According to ML-DFT (r2SCAN), NdS6Tm3 [P21/m, #11] (remark: without LO-TO splitting) has a top zone-centre optical mode of 347 cm-1.

According to ML-r²SCANh, Lu2O8TcW [P21/m, #11] (remark: without LO-TO splitting) has a top zone-centre optical mode of 873 cm-1.

According to ML-DFT (r2SCAN), CoInRh2 [I4/mmm, #139] (remark: without LO-TO splitting) has a top zone-centre optical mode of 217 cm-1.

At the ML-r²SCAN+rVV10 level, Ca2Se4SnSr [P2/m, #10] (remark: without LO-TO splitting) shows a top zone-centre optical mode of 217 cm-1.

According to ML-DFT (r2SCAN), zirconium diantimonide (ZrSb2) [I4/mcm, #140] (remark: without LO-TO splitting) has a top zone-centre optical mode of 217 cm-1.

According to ML-r²SCAN+rVV10, AcAgBaS3 [C2/m, #12] (remark: without LO-TO splitting) has a top zone-centre optical mode of 273 cm-1.

According to ML-PBE0, cesium perrhenate (CsReO4) [F-43m, #216] (remark: without LO-TO splitting) has a top zone-centre optical mode of 1034 cm-1.

At the ML-DFT (r2SCAN) level, GaIn4La3N2P6 [P31m, #157] (remark: without LO-TO splitting) shows a top zone-centre optical mode of 509 cm-1.